Crystal, Space group, Functional, C12 [GPa]
AlIrLaSi₂, I4̄m2, ML-r2SCAN, 82
PdTe, P63/mmc, ML-r2SCAN, 93
Sc₂Rh₃Y, P6mm, ML-r2SCAN, 93
C₈H₁₈N₂S, P1̄, ML-r2SCAN+rVV10, 7
GaTb₄C₂S, P6̄m2, ML-r2SCAN, 54
Co₂NdB₂C, I4/mmm, ML-r2SCAN, 149
WRuSn₃GaMn₁₀, P1̄, ML-r2SCAN, 60
W₅Rh₃₀V₃Hf₂, P6̄m2, ML-r2SCAN, 182
Cu₅Zn₇Ca₂F, R3, ML-r2SCAN, 64
CoCu₃Si₂, P6/mmm, ML-r2SCAN, 129
Au₄La₃, R3̄, ML-r2SCAN, 65
Ba8Sr4Al3Ag3, P4/mmm, ML-r2SCAN+rVV10, 9
V8Ni3MoSe12S12, Cmcm, ML-r2SCAN+rVV10, 19
Nb2SiN, P63/mmc, ML-r2SCAN, 160
Al2SbTe4, P4/nnc, ML-r2SCAN+rVV10, 6
In₂ZnAg, Amm2, ML-r2SCAN, 48
Ta₃ZrCa₄S₈, R3̄m, ML-r2SCAN, 54
CeFe₆Co₄SbRh₇, P1̄, ML-r2SCAN, 138
Sr2SnF8, C2/m, ML-r2SCAN, 24
Sn₄Pd₄Ba, I4/m, ML-r2SCAN, 66
Ba2RuS4, I41/acd, ML-r2SCAN, 37
CaSiF₆ (calcium hexafluorosilicate), R3̄, ML-r2SCAN, -6
C10H8CdClN3Se, P-1, ML-r2SCAN+rVV10, 10
GaIn₄Co₂Zr₄, P2/m, ML-r2SCAN, 67